| compound | space group | system | functional | remark | result |
|---|---|---|---|---|---|
| PbCr3Te6 | Cmcm | (001) surface | ML-DFT (r2SCAN) | - | surface energy σ 0.18 J m⁻² |
| AlP (110)/K3Sb (10-10), fit 4 | - | - | ML-r²SCAN+rVV10 | this method failed a lab check | W_sep 0.46 J m⁻² |